Surrogate-model predictions

formula  symmetry  case  method  migration barrier [eV]
ZrO₂  P4₂/nmc  Heᵢ diffusion, tetragonal, q=0  ML-estimated r2SCAN  1.29